Approximate values from a learned model for real and hypothetical materials (not calculations):

ML-HSE06 run on BeGa2Te2S2 (C2) finished: high-frequency dielectric constant ε∞ = 6.99
ML-HSE06 run on AlZn2Si2Sb5 (P-3, no. 147) finished: high-frequency dielectric constant ε∞ = 13.4